Approximate values from a learned model for materials that may not exist.

triclinic Ca$_{5}$Ti$_{4}$O$_{13}$ (space group #2) was studied in ML-r2SCAN (remark: without LO-TO splitting), where its highest optical phonon frequency at Γ equals 812 cm^-1. Ag2NiTiO4 (space group C2/m) was studied in ML-r²SCAN+U (remark: without LO-TO splitting), where its highest optical phonon frequency at Γ equals 658 cm^-1. cubic Ge$_{2}$In$_{2}$O$_{7}$ (space group #227) was studied in ML-PBEsol+U (remark: without LO-TO splitting), where its highest optical phonon frequency at Γ equals 804 cm^-1. Within ML-r2SCAN, tetragonal BaZnSi$_{3}$O$_{10}$ (space group #122) (remark: without LO-TO splitting) is found to have a highest optical phonon frequency at Γ of 1164 cm^-1. cubic InGaSnGeTe$_{5}$ (space group #216) was studied in ML-r²SCAN+rVV10 (remark: without LO-TO splitting), where its highest optical phonon frequency at Γ equals 193 cm^-1. tetragonal RbBaSb (space group #129) was studied in ML-r²SCAN+rVV10 (remark: without LO-TO splitting), where its highest optical phonon frequency at Γ equals 119 cm^-1. Within ML-r²SCAN+U, orthorhombic CsMnVF$_{6}$ (space group #74) (remark: without LO-TO splitting) is found to have a highest optical phonon frequency at Γ of 568 cm^-1. Li2HfVGa2CoPt (space group C2/m) was studied in ML-r2SCAN (remark: without LO-TO splitting), where its highest optical phonon frequency at Γ equals 435 cm^-1. tetragonal ZrFe$_{4}$Al$_{8}$ (space group #139) was studied in ML-r2SCAN (remark: without LO-TO splitting), where its highest optical phonon frequency at Γ equals 413 cm^-1. Within ML-r2SCAN, SrThO3 (space group R-3) (remark: without LO-TO splitting) is found to have a highest optical phonon frequency at Γ of 569 cm^-1. Within ML-r2SCAN, Nb6Si2O11 (space group P-3m1) (remark: without LO-TO splitting) is found to have a highest optical phonon frequency at Γ of 852 cm^-1. La2ZnNiS5 (space group Cmc21) was studied in ML-r2SCAN (remark: without LO-TO splitting), where its highest optical phonon frequency at Γ equals 348 cm^-1. rhombohedral europium aluminum borate (space group #155) was studied in ML-r2SCAN (remark: without LO-TO splitting), where its highest optical phonon frequency at Γ equals 1348 cm^-1. Na10GeTeAs2S3 (space group C2/c) was studied in ML-r²SCAN+rVV10 (remark: without LO-TO splitting), where its highest optical phonon frequency at Γ equals 342 cm^-1. Within ML-r2SCAN, monoclinic CsVOCl$_{4}$ (space group #5) (remark: without LO-TO splitting) is found to have a highest optical phonon frequency at Γ of 839 cm^-1. Within ML-PBE0, orthorhombic GaZrNbO$_{6}$ (space group #35) (remark: without LO-TO splitting) is found to have a highest optical phonon frequency at Γ of 830 cm^-1.